ML estimates for materials that may not exist (not first-principles results)

When Ti4Zn3Ga in #25 is calculated with ML-r2SCAN, the ωp is 3.1 eV.
We ran ML-r2SCAN on CoSnSi2 in #11 and found that its ωp is 4.4 eV.
When ScNi3GeC in #191 is calculated with ML-r2SCAN, the ωp is 3.6 eV.
We ran ML-r2SCAN+rVV10 on Ca2Zr2Sb2N in #23 and found that its ωp is 2.5 eV.
When Ta3NbAlCo4Ru3 in #5 is calculated with ML-r2SCAN, the ωp is 2.3 eV.
We ran ML-r2SCAN on Ni2RhZn6 in C2/m and found that its ωp is 5.3 eV.
We ran ML-r2SCAN on Mn3RhPd2 in #12 and found that its ωp is 2.9 eV.
We ran ML-r2SCAN+rVV10 on Y3InTe3 in #221 and found that its ωp is 2.9 eV.
When Ti12CuIn3 in P4/mmm is calculated with ML-r2SCAN, the ωp is 2.0 eV.
We ran ML-r2SCAN on Ba4NiZn3 in Pmm2 and found that its ωp is 2.6 eV.
We ran ML-r2SCAN on CuInAu2 in #123 and found that its ωp is 8.6 eV.
When Ba2Zn18InAu6 in #123 is calculated with ML-r2SCAN, the ωp is 4.9 eV.
We ran ML-r2SCAN, from the Fermi surface on CaMg30AlO32 in #123 and found that its average unscreened plasma frequency is 2.2 eV.
When KZn4Si5 in #12 is calculated with ML-r2SCAN+rVV10, from the Fermi surface, the average unscreened plasma frequency is 3.7 eV.
We ran ML-r2SCAN on CeRh2P2 in #129 and found that its ωp is 2.3 eV.
When Fe2CoGe2Te2S4 in #157 is calculated with ML-r2SCAN+rVV10, the ωp is 1.5 eV.